Estimates, from a fitted model

Columns: ML-estimated out-of-plane lattice constant [Å]; ML-estimated thermal conductivity k [W/(cm K)]
CdSrSi (P-62m) | 5.09, 0.0184
CuY3GeSe7 (P63) | 5.72, 0.0091
NdAu2.7Te0.3Al7 (R-3c) | 21.40, 0.185
MgNdPS (R-3m) | 22.26, 0.0294
Pt4Zn8Yb16Sr17O57 (I4/m) | 6.38, 0.0229
EuCo1.9Ni0.1As2 (I4/mmm) | 10.96, 0.097
NbVO5 (P4/n) | 4.693, 0.0388
hexagonal InErO3 | 11.55, 0.091
Sr2Ga2GeH2O8 (I-4) | 7.91, 0.0179
Ba2MnZn2P2O2 (I4/mmm) | 21.16, 0.0197
CdFe2Ta2(AsO4)6 (R-3) | 16.26, 0.0290
VFe6O12 (R-3) | 9.42, 0.051
BiAgSiO4 (I-4) | 9.51, 0.0100
RbLiSe (P4/nmm) | 7.50, 0.0158
Li0.81Ag0.19GaSe2 (I-42d) | 11.06, 0.0174
AgMoF6 (R-3) | 13.48, 0.0093